Output of a DFT surrogate for real and hypothetical materials (not first-principles results).

Calculations on Bi4RbSe7 in No. 12 with ML-r2SCAN yield a me*[001] of 1.92 m₀.
Calculations on BiAlPt2Zr2 in No. 122 with ML-r2SCAN yield a me*[001] of 1.14 m₀.
Calculations on O4H4 in No. 53 with ML-r2SCAN+rVV10 yield a me*[001] of 1.51 m₀.
With ML-r2SCAN, we obtain for Cs2AgZnS5C5N5 in No. 31 a me*[001] of 2.50 m₀.
Calculations on Ca16Cd7As15P in Cmc21 with ML-r2SCAN+rVV10 yield a me*[001] of 0.63 m₀.
With ML-r2SCAN+U, we obtain for AlCrZnO4 in No. 123 a me*[001] of 1.33 m₀.
With ML-r2SCAN, we obtain for CdPaO2N in P-1 a me*[001] of 1.14 m₀.
With ML-r2SCAN+rVV10, we obtain for Pr2GeBr2 in No. 166 a me*[001] of 1.92 m₀.
With ML-r2SCAN, we obtain for GeB2Se4 in No. 66 a me*[001] of 0.48 m₀.
With ML-r2SCAN, we obtain for CsMnH3 in P63/mmc a me*[001] of 0.50 m₀.
Calculations on TiY3Li6Si2N9 in No. 149 with ML-r2SCAN yield a me*[001] of 1.76 m₀.
With ML-r2SCAN, we obtain for SbSrO3 in No. 54 a me*[001] of 0.50 m₀.
Calculations on Mg2TlF5 in No. 74 with ML-r2SCAN yield a me*[001] of 2.07 m₀.
With ML-r2SCAN+rVV10, we obtain for RbB2As3H9Cl3 in No. 2 a me*[001] of 1.09 m₀.
Calculations on IrSrF5 in No. 15 with ML-r2SCAN yield a me*[001] of 0.71 m₀.
With ML-r2SCAN+rVV10, we obtain for VTaNa2K4Te4Se4 in No. 15 a me*[001] of 1.66 m₀.
With ML-r2SCAN, we obtain for Al2Ba4O7 in No. 194 a me*[001] of 0.67 m₀.
Calculations on TiSrTeO6 in No. 149 with ML-r2SCAN yield a me*[001] of 3.9 m₀.
Calculations on Zn4NpZr2Na5S13 in No. 63 with ML-r2SCAN yield a me*[001] of 5.4 m₀.
Calculations on stillwellite-type LaSiBO5 in No. 144 with ML-r2SCAN yield a me*[001] of 13.5 m₀.
Calculations on ZnNa2H4 in No. 62 with ML-r2SCAN yield a me*[001] of 0.71 m₀.
With ML-r2SCAN+U, we obtain for Fe3OsO7 in P-1 a me*[001] of 2.34 m₀.
With ML-r2SCAN, we obtain for SnAs2O6 in No. 162 a me*[001] of 0.38 m₀.
With ML-r2SCAN+rVV10, we obtain for CsLi2Bi in Pmmn a me*[001] of 0.191 m₀.
With ML-r2SCAN+rVV10, we obtain for C23I14N2 in No. 4 a me*[001] of 2.55 m₀.
Calculations on MgBaGeSe4 in No. 40 with ML-r2SCAN+rVV10 yield a me*[001] of 0.43 m₀.
With ML-r2SCAN+rVV10, we obtain for LiK2P in No. 44 a me*[001] of 0.268 m₀.
With ML-r2SCAN+U, we obtain for V5CrP2S4Cl16O8 in P-1 a me*[001] of 15.7 m₀.
Calculations on Ga2NbTaMg4O12 in No. 148 with ML-r2SCAN yield a me*[001] of 3.1 m₀.
With ML-r2SCAN, we obtain for Cs2Mn2PO4F7 in No. 111 a me*[001] of 12.7 m₀.
Calculations on Ga2RbAsSeS4 in No. 9 with ML-r2SCAN+rVV10 yield a me*[001] of 1.42 m₀.
Calculations on PtNa2Br6 in No. 148 with ML-r2SCAN+rVV10 yield a me*[001] of 2.21 m₀.